| Crystal | Symmetry | System | Functional | Result |
|---|---|---|---|---|
| Sc2O3 | R-3c | interstitial Li | ML-r²SCAN, against HSE06's band edges | defect's deepest level, from the nearer band edge 0.74 eV |
| Li₂SiN₂ | #51 | - | ML-HSE06 hybrid DFT | estimated least direct gap 5.14 eV |
| InAl2VS6 | R3 | - | ML-r²SCAN+U | highest longitudinal phonon frequency at gamma 435 cm-1 |
| Sc₆TeO₁₂ | #148 | - | ML-r²SCAN shifted to the HSE06 gap | birefringence at long wavelengths 0.033 |